Rough figures, taken from calculations and perturbed at random

Q: What does approximate r2SCAN give for vacancy-mediated N_O (V_O partner) [-1] in HfO2 (monoclinic)?
A: The migration barrier (along [0 1 0]) is 3.54 eV.